Calculated results with some random noise added

{"compound": "4H-SiC", "space_group": "P63mc", "system": "F on C's site next to Ge on Si's site", "method": "approximate HSE06", "binding energy with the Fermi level at the valence band's top [eV]": 0.12}
{"compound": "monoclinic HfO2", "space_group": "P21/c", "system": "S_O substitutional defect and S on the O sublattice side by side", "method": "approximate HSE06", "remark": "a level of S_O–S_O may be missing", "binding energy associated with S_O(-1) + S_O(0) → S_O–S_O(-1) [eV]": 0.13}